Machine-learning estimates, not calculations

## SnO2, C on interstitial sites in charge state -2, rutile
ML-predicted r2SCAN results
migration energy: 1.56 eV

## bixbyite Sc2O3, complex of Cu replacing a Sc atom and a N atom occupying an O site
surrogate HSE06 results
binding energy associated with Cu_Sc(0) + N_O(+4) → Cu_Sc–N_O(+4): 1.85 eV

## monoclinic ZrO2, 1NN complex of the F interstitial with the Mo_Zr substitutional defect
estimated HSE06 results
pair binding energy (Mo_Zr(-1) + F_i(-1) → Mo_Zr–F_i(-2)): -0.08 eV

## wurtzite AlN, Mn_Al-Ni_Al complex
estimated HSE06 results
remark: shallow levels aren't counted
ε(+1/0) − E_V: 1.24 eV

## zinc-blende GaAs, Li_Ga-Ni_i pair
ML-estimated HSE06 results
remark: shallow levels aren't counted
transition level above valence band (0/-1): 0.76 eV

## HfO2 (space group Pca21), Na on Hf's site next to Si on Hf's site
ML-predicted HSE06 results
remark: shallow levels aren't counted
transition level above valence band (-3/-5): 5.65 eV

## alpha-Al2O3 (space group R-3c), In_Al substitution next to magnesium on the aluminum site
ML-estimated HSE06 results
remark: shallow levels aren't counted
transition level below conduction band (+1/0): 7.81 eV

## beta-Si3N4 (space group P63/m), P on N's site next to Ti on Si's site
ML-HSE06 results
remark: shallow levels aren't counted
ε(+3/+2) − E_V: 0.57 eV

## α-quartz SiO2, 1NN complex of one C atom in place of a host Si atom with Li at a site normally held by Si
ML-predicted HSE06 results
Fermi-level-dependent binding energy at mid-gap: 1.11 eV

## cubic In2O3, single Li interstitial in the first coordination shell of an interstitial C atom
ML-estimated HSE06 results
remark: shallow levels aren't counted
ε(+3/+1) above the valence band maximum: 2 eV

## 3C-SiC, Bi on Si's site next to Bi on Si's site
estimated HSE06 results
remark: shallow levels aren't counted
(+2/+1) level measured from the valence band maximum: 2.09 eV

## 3C-GaP, Ca_Ga-Zn_Ga complex
ML-HSE06 results
binding energy for E_F pinned at mid-gap: -0.34 eV

## HfZrO4 (space group Pc), Y substituting for Zr with a single Sc atom replacing Hf as its nearest neighbour, an ordered alloy
ML-HSE06 results
pair binding energy (Sc_Hf(0) + Y_Zr(0) → Sc_Hf–Y_Zr(0)): 0.87 eV

## bulk hexagonal BN, Zr_B substitutional defect in the first coordination shell of a single Hf atom replacing B
ML-HSE06 results
fixed-charge binding energy for Hf_B(+1) + Zr_B(+1) → Hf_B–Zr_B(+2): -0.24 eV

## β-Ga2O3 (space group C2/m), N on O's site next to interstitial N
surrogate HSE06 results
remark: shallow levels aren't counted
+2/+1 thermodynamic level (from VBM): 1.41 eV

## zinc-blende GaSb (space group F-43m), Hf_Ga-C_i complex
ML-predicted HSE06 results
binding energy (positive if they attract) (between neutral defects): 0.57 eV